Machine-learning estimates, not calculations

When Fm-3m PtIn2(110) on P6/mmm YbSi2(10-11) is calculated with ML-predicted r2SCAN+rVV10, the work of separation is 1.68 J/m².

We ran ML-predicted r2SCAN+rVV10 on ThNi2(10-10) on top of Ta2C(01-11) and found that its work of separation is 4.12 J/m².

We ran ML-predicted r2SCAN+rVV10 on AgGaSe2(101) on top of AlSb(110) and found that its work of separation is 0.74 J/m².

When P42/nmc ZrO2(101) on Pna21 ZnCl2(100) is calculated with ML-predicted r2SCAN+rVV10, the work of separation is 0.97 J/m².

We ran ML-predicted r2SCAN+rVV10 on WSe2(0001) on top of LaInO3(100) and found that its work of separation is 0.43 J/m².

We ran ML-predicted r2SCAN+rVV10 on Cu3Al(021) on top of SrF2(111) (remark: this method failed a lab check: work of separation) and found that its work of separation is 0.57 J/m².

When hexagonal NbN(10-10) on top of Y2C3(100) is calculated with ML-predicted r2SCAN+rVV10, the work of separation is 2.08 J/m².

We ran ML-predicted r2SCAN+rVV10 on PrHg(100) on top of ZnGa2S4(100) (remark: this method failed a lab check: work of separation) and found that its work of separation is 2.45 J/m².

When CaMg2Sb2(0001) on top of Na2Se(111) is calculated with ML-predicted r2SCAN+rVV10, the work of separation is 0.86 J/m².

When Cu2SiS3(010) on top of KCl(110) is calculated with ML-predicted r2SCAN+rVV10, the work of separation is 0.36 J/m².

When NbRh3(100) on top of Cu3Au(110) is calculated with ML-predicted r2SCAN+rVV10, the work of separation is 4.1 J/m².

When Ca3WO6(010) on top of BeTe(110) is calculated with ML-predicted r2SCAN+rVV10, the work of separation is 1.64 J/m².